# ML estimates for real and hypothetical materials (not simulated directly)

1. melt-quenched amorphous Si0.779C0.105N0.116:H (5 at.% H, 2.348 g/cc): ML-r2SCAN+rVV10 (remark: a learned potential made the glass) formation energy 0.1 eV per atom
2. amorphous Ge16Te55Se29: ML-r2SCAN+rVV10 (remark: a learned potential made the glass) formation energy 0.0 eV per atom
3. melt-quenched amorphous Ti–Nb–Si–H (45 at.% Ti, 15 at.% Nb, 13 at.% Si and 27 at.% H, 2.621 g/cc): ML-r2SCAN+rVV10 (remark: a learned potential made the glass) formation energy -0.2 eV per atom
4. melt-quenched amorphous As–Se–S (35 at.% As, 44 at.% Se and 21 at.% S): ML-r2SCAN+rVV10 (remark: a learned potential made the glass) formation energy 0.0 eV per atom
5. amorphous Sc44Ga39Al17 oxide: ML-r2SCAN+rVV10 (remark: a learned potential made the glass) formation energy -3.0 eV per atom
6. melt-quenched amorphous Bi0.59Al0.21K0.2Ox: ML-r2SCAN+rVV10 (remark: a learned potential made the glass) formation energy -1.8 eV per atom
7. amorphous Hf46Zr37Ta17 oxide: ML-r2SCAN+rVV10 (remark: a learned potential made the glass) formation energy -3.6 eV per atom
8. a-Fe–Ta–B (59 at.% Fe, 22 at.% Ta and 19 at.% B): ML-r²SCAN (remark: a learned potential made the glass) formation energy 0.0 eV per atom
9. melt-quenched amorphous La0.6Si0.26Sn0.14Ox: ML-r2SCAN+rVV10 (remark: a learned potential made the glass) formation energy -3.3 eV per atom
10. melt-quenched amorphous Ti0.34La0.34Ge0.32Ox: ML-r2SCAN+rVV10 (remark: a learned potential made the glass) formation energy -3.0 eV per atom
11. melt-quenched amorphous Ga–Sb–Se (23 at.% Ga, 6 at.% Sb and 71 at.% Se): ML-r2SCAN+rVV10 (remark: a learned potential made the glass) formation energy -0.3 eV per atom
12. amorphous Ni87Y13: ML-r²SCAN (remark: a learned potential made the glass) formation energy -0.1 eV per atom
13. a-Fe–Y–P (61 at.% Fe, 7 at.% Y and 32 at.% P): ML-r²SCAN (remark: a learned potential made the glass) formation energy -0.3 eV per atom
14. melt-quenched amorphous MgHfOx (Mg:Hf = 76:24): ML-r2SCAN+rVV10 (remark: a learned potential made the glass) formation energy -3.1 eV per atom
15. melt-quenched amorphous Ge–As–Te–Se (44 at.% Ge, 26 at.% As, 14 at.% Te and 16 at.% Se): ML-r2SCAN+rVV10 (remark: a learned potential made the glass) formation energy 0.0 eV per atom
16. melt-quenched amorphous In0.51Zn0.27Ga0.12Sn0.1Ox: ML-r2SCAN+rVV10 (remark: a learned potential made the glass) formation energy -1.8 eV per atom
17. melt-quenched amorphous Hf–Si–B–O (8 at.% Hf, 7 at.% Si, 73 at.% B and 12 at.% O, 2.343 g/cc): ML-r2SCAN+rVV10 (remark: a learned potential made the glass) formation energy -0.4 eV per atom
18. melt-quenched amorphous Y0.65Te0.24Bi0.06Ba0.05Ox: ML-r2SCAN+rVV10 (remark: a learned potential made the glass) formation energy -3.0 eV per atom
19. melt-quenched amorphous Sb–Te–S (4 at.% Sb, 30 at.% Te and 66 at.% S): ML-r2SCAN+rVV10 (remark: a learned potential made the glass) formation energy 0.1 eV per atom
20. amorphous Nb80H20 at 2.329 g/cm³: ML-r2SCAN+rVV10 (remark: a learned potential made the glass) formation energy 0.1 eV per atom
21. melt-quenched amorphous Hf0.55Al0.23Si0.22Ox: ML-r2SCAN+rVV10 (remark: a learned potential made the glass) formation energy -3.4 eV per atom
22. melt-quenched amorphous Zn0.54B0.25La0.11Ba0.1Ox: ML-r2SCAN+rVV10 (remark: a learned potential made the glass) formation energy -2.3 eV per atom
23. a-Co–Ni–B (81 at.% Co, 5 at.% Ni and 14 at.% B): ML-r²SCAN (remark: a learned potential made the glass) formation energy 0.1 eV per atom
24. melt-quenched amorphous Ge–Sb–Te–S (42 at.% Ge, 20 at.% Sb, 31 at.% Te and 7 at.% S): ML-r2SCAN+rVV10 (remark: a learned potential made the glass) formation energy 0.1 eV per atom
25. melt-quenched amorphous Hf0.61Si0.28Ba0.11Ox: ML-r2SCAN+rVV10 (remark: a learned potential made the glass) formation energy -3.5 eV per atom
26. melt-quenched amorphous La-Hf-Zr-Si-O-N (cation ratio La:Hf:Zr:Si = 46:39:13:2, N/(N+O) = 0.16): ML-r2SCAN+rVV10 (remark: a learned potential made the glass) formation energy -3.4 eV per atom
27. melt-quenched amorphous SiTiOx (Si:Ti = 66:34): ML-r2SCAN+rVV10 (remark: a learned potential made the glass) formation energy -3.0 eV per atom
28. amorphous Hf73Si17Zr10 oxide: ML-r2SCAN+rVV10 (remark: a learned potential made the glass) formation energy -3.6 eV per atom
29. amorphous Fe51Si49 oxynitride with 59% N: ML-r2SCAN+rVV10 (remark: a learned potential made the glass) formation energy -1.4 eV per atom
30. amorphous Y91Si9 oxynitride with 27% N: ML-r2SCAN+rVV10 (remark: a learned potential made the glass) formation energy -3.2 eV per atom
31. melt-quenched amorphous Si-B-O-N (cation ratio Si:B = 51:49, N/(N+O) = 0.29): ML-r2SCAN+rVV10 (remark: a learned potential made the glass) formation energy -2.2 eV per atom
32. melt-quenched amorphous In0.64Si0.24Sn0.12Ox: ML-r2SCAN+rVV10 (remark: a learned potential made the glass) formation energy -2.1 eV per atom